Task: estimate the ML-HSE06 hybrid DFT result for Ba4ZrSb4 in P-1.
Answer: estimated bandgap 1.25 eV

Q: What does ML-G0W0 with spin-orbit coupling give for NbTe2Cl6 in No. 2?
A: The estimated bandgap is 1.77 eV.

Task: estimate the ML-HSE06 hybrid DFT result for V3(NbO4)4 in No. 14.
Answer: estimated bandgap 2.27 eV

Task: estimate the ML-HSE06 hybrid DFT result for MgNi2(PO4)2 in No. 2.
Answer: estimated bandgap 5.13 eV

Task: estimate the ML-HSE06 hybrid DFT result for InGeCo2O6 in No. 12.
Answer: estimated bandgap 2.72 eV

Q: What does ML-HSE06 hybrid DFT give for SmYScV3O12 in Fmmm (remark: 4f levels left out)?
A: The estimated bandgap is 4.37 eV.

Q: What does ML-HSE06 hybrid DFT give for Ba4LaPTe4 in I4/m?
A: The estimated bandgap is 1.51 eV.

Task: estimate the ML-HSE06 hybrid DFT result for BaSiH6 in No. 166.
Answer: estimated bandgap 3.06 eV

Q: What does ML-HSEsol give for NaPaSe3 in No. 62?
A: The estimated bandgap is 1.73 eV.

Task: estimate the ML-HSE06 hybrid DFT result for KRb3Lu4Be4S12 in No. 186.
Answer: estimated bandgap 3.19 eV

Task: estimate the ML-HSE06 hybrid DFT result for KPaSiN2O10 in No. 147.
Answer: estimated bandgap 4.63 eV

Q: What does ML-HSE06 hybrid DFT give for Sr5SnTa36O96 in No. 6?
A: The estimated bandgap is 3.31 eV.

Task: estimate the ML-HSE06 hybrid DFT result for Ba3Rh2O7 in I4/mmm.
Answer: estimated bandgap 0.00 eV

Task: estimate the ML-HSE06 hybrid DFT result for KScW2O8 in P-3m1.
Answer: estimated bandgap 5.84 eV

Q: What does ML-HSE06 hybrid DFT give for Mg2InSO6 in P1?
A: The estimated bandgap is 2.70 eV.

Task: estimate the ML-HSE06 hybrid DFT result for Ta4Y2Cu6As4S13 in No. 121.
Answer: estimated bandgap 0.87 eV

Task: estimate the ML-HSE06 hybrid DFT result for LuFe9B15 in No. 181.
Answer: estimated bandgap 0.00 eV

Q: What does ML-HSE06 hybrid DFT give for Sr2BrCl3 in No. 38?
A: The estimated bandgap is 6.19 eV.

Q: What does ML-HSE06 hybrid DFT give for AgReO4 in I41/a?
A: The estimated bandgap is 3.51 eV.

Task: estimate the ML-HSE06 hybrid DFT result for Al3RuO6 in No. 146.
Answer: estimated bandgap 2.24 eV

Task: estimate the ML-HSE06 hybrid DFT result for Sn2Pd3O8 in No. 166.
Answer: estimated bandgap 0.75 eV

Task: estimate the ML-HSE06 hybrid DFT result for MgTi2Mn2Al2O12 in No. 14.
Answer: estimated bandgap 3.37 eV

Q: What does ML-HSE06 hybrid DFT give for KCdPS4 in No. 62?
A: The estimated bandgap is 3.45 eV.

Q: What does ML-GW (G0W0 from r²SCAN) give for K3LaGd2Te12 in No. 125?
A: The estimated bandgap is 1.15 eV.

Q: What does ML-DD-RSH-CAM with spin-orbit coupling give for SrPa2Ge4O14 in No. 38?
A: The estimated bandgap is 7.15 eV.

Task: estimate the ML-HSE06 hybrid DFT result for Rb2Pu3O8(SeO3)2 in No. 2.
Answer: estimated bandgap 2.80 eV

Task: estimate the ML-HSE06 hybrid DFT result for BaYCoO4 in No. 8.
Answer: estimated bandgap 2.04 eV

Q: What does ML-HSE06 hybrid DFT give for LiGdAuTe4 in No. 25?
A: The estimated bandgap is 0.00 eV.

Task: estimate the ML-HSE06 hybrid DFT result for Ca6Al10Ga4Si2O31 in No. 5.
Answer: estimated bandgap 5.89 eV

Task: estimate the ML-GW (G0W0 from r²SCAN) result for NiV15Si8O56 in No. 146.
Answer: estimated bandgap 2.19 eV

Task: estimate the ML-HSE06 hybrid DFT result for Sc6P2Se3S in No. 12.
Answer: estimated bandgap 0.00 eV

Q: What does ML-HSE06 hybrid DFT give for Nd3O3(O2)2 in No. 8 (remark: 4f levels left out)?
A: The estimated bandgap is 1.94 eV.